# Properties predicted by machine learning for possibly hypothetical materials

ML-r²SCAN+rVV10 gives melt-quenched amorphous 60.1SnO₂·25.5Ga₂O₃·5.2Al₂O₃·9.2CaO (remark: a learned potential made the glass) an energy of formation ΔEf of -2.02 eV per atom. ML-r2SCAN meta-GGA gives Ho₂Co₂Ir(011) surface [Immm] a γ_surf of 1.63 J m-2.